Learned estimates of DFT results for real and hypothetical materials:

Within ML-r²SCAN+D3, amorphous Sb17As10Te73 (remark: a learned potential made the glass) is found to have a predicted energy gap excluding band tails of 0.86 eV.
Within ML-r2SCAN, triclinic Na9WN5 (P-1, triclinic) is found to have an electron effective mass of 0.43 m0.
Within ML-r2SCAN, cubic TaPd4Be (F-43m, cubic) is found to have an ωp of 3.91 eV.
Within ML-r²SCAN+rVV10 with HSE06 band edges, MgO(100) [Fm-3m] deposited on Ta3N5(110) [Cmcm] is found to have a VBM of the film relative to the substrate of -1.71 eV.
Within ML-r²SCAN+rVV10 with HSE06 band edges, CuZn(110) on PbWO4(101) (scheelite structure) is found to have a ΦBn of 1.96 eV.
orthorhombic RaGd2O4 (Pnma, orthorhombic) was studied in ML-r2SCAN, where its valence-band hole effective mass equals 4.2 m0.
the orthorhombic Ti9Si12Se2S(121) surface (Imm2, orthorhombic) was studied in ML-r2SCAN, where its γ_surf equals 1.28 J m-2.
the Al(110)/MoTe2 monolayer contact was studied in ML-r²SCAN+rVV10, where its work per unit area to rigidly separate the interface equals 0.58 J m-2.